Surrogate-model predictions

tetragonal Pd4S(100) deposited on monoclinic ZrO2(11-1) by estimated r²SCAN+rVV10 (remark: this method failed a lab check: work of separation) => work of separation 1.28 J/m2
hexagonal Pt2Ge(10-10) deposited on A15 Nb3Te(111) by estimated r²SCAN+rVV10 => work of separation 4.33 J/m2
SiO2(110) [I-42d] deposited on rhombohedral SbI3(10-11) by estimated r²SCAN+rVV10 => work of separation 1.07 J/m2
monoclinic CuAl(10-1) deposited on tetragonal TiH2(101) by estimated r²SCAN+rVV10 => work of separation 1.87 J/m2
L12 VIr3(100) deposited on α-Ga(001) by estimated r²SCAN+rVV10 => work of separation 4.28 J/m2
cubic MgAu(100) deposited on ZrSi2-type HfGe2(021) by estimated r²SCAN+rVV10 => work of separation 1.9 J/m2
Pm-3m TiRu(100) on Im-3m Na(100) by estimated r²SCAN+rVV10 => work of separation 1.42 J/m2
orthorhombic CoGe2(201) deposited on α-Ti3AlC2(0001) by estimated r²SCAN+rVV10 => work of separation 4.46 J/m2
Sb(0001) on In2O3(11−20) (corundum structure) by estimated r²SCAN+rVV10 (remark: this method failed a lab check: a work of adhesion's change between two substrates) => work of separation 0.52 J/m2
Cmcm NiB(110) on R32 Ni3S2(10-11) by estimated r²SCAN+rVV10 => work of separation 2.62 J/m2
cubic Ge(110) deposited on hexagonal ZnO(11-20) by estimated r²SCAN+rVV10 => work of separation 1.55 J/m2
P63/mmc Co(10-11) on Pmmn RuB2(110) by estimated r²SCAN+rVV10 => work of separation 4.29 J/m2
I4/mcm CoSn2(101) on P63/m Ba4Ta2O9(10-10) by estimated r²SCAN+rVV10 (remark: this method failed a lab check: work of separation) => work of separation 0.38 J/m2
hexagonal MoC(11-20) deposited on delafossite PtCoO2(0001) by estimated r²SCAN+rVV10 => work of separation 6.24 J/m2
B20 PdGa(111) deposited on hexagonal Dy(0001) by estimated r²SCAN+rVV10 => work of separation 3.51 J/m2
cubic ScSb(100) deposited on rhombohedral BaTiO3(11-20) by estimated r²SCAN+rVV10 (remark: this method failed a lab check: work of separation) => work of separation 1.32 J/m2
Fm-3m Ag(111) on P-6m2 WC(11-20) by estimated r²SCAN+rVV10 => work of separation 2.59 J/m2
Fm-3m Rh(100) on P-6m2 LiPd(10-11) by estimated r²SCAN+rVV10 => work of separation 3.56 J/m2
β-ThCl4(001) deposited on tetragonal PbTiO3(100) by estimated r²SCAN+rVV10 => work of separation 0.57 J/m2
scheelite-type HfGeO4(001) deposited on monoclinic HfZrO4(001) [ferroelectric hafnia (100)] by estimated r²SCAN+rVV10 => work of separation 3.49 J/m2
tetragonal GeO2(100) deposited on zircon-type ZrSiO4(100) by estimated r²SCAN+rVV10 => work of separation 0.6 J/m2
fcc Au(110) deposited on hexagonal Tc(10-10) by estimated r²SCAN+rVV10 => work of separation 3.27 J/m2
Co(0001) on C54-type TiSi2(010) by estimated r²SCAN+rVV10 (remark: this method has passed no lab check, and failed one on pairs that react) => work of separation 3.82 J/m2
L12 ThRh3(100) deposited on cubic BaSnO3(100) by estimated r²SCAN+rVV10 (remark: this method failed a lab check: work of separation) => work of separation 3.16 J/m2